Estimates from a network trained on simulations for real and hypothetical materials (not first-principles results):

formula & space group & functional & result \\
\hline
CaCuSO4 & P2_1/c & ML-HSE06 hybrid DFT & maximum local magnetic moment 0.67 μB \\
Ca2CoFe3O8 & Pmc2_1 & ML-r²SCAN+U & energy separation to the next conduction band of the same spin 0.02 eV \\
Na3Y2BiTe6 & C2/c & ML-r2SCAN meta-GGA & r²SCAN energy gap without spin-orbit interaction 2.14 eV \\
Na4Li6S5O20 & I-42d & ML-r²SCAN shifted to the HSE06 gap & index of refraction at 589 nm 1.52 \\
Sc2PtIn8 & P-1 & ML-r2SCAN meta-GGA & shear sound velocity 1.84 km/s \\
Pb (110) deposited on Mg2GeO4 (110) & - & ML-r²SCAN+rVV10 & dipole potential step across the interface -1.28 eV \\
VOs & Pm-3m & ML-r2SCAN meta-GGA & mean ε2 over 800–2500 nm (interband only, no Drude term) 24.4 \\
In9Mo3O10 & P3m1 & ML-r²SCAN+rVV10 & density of states at the Fermi level 0.147 per eV per atom \\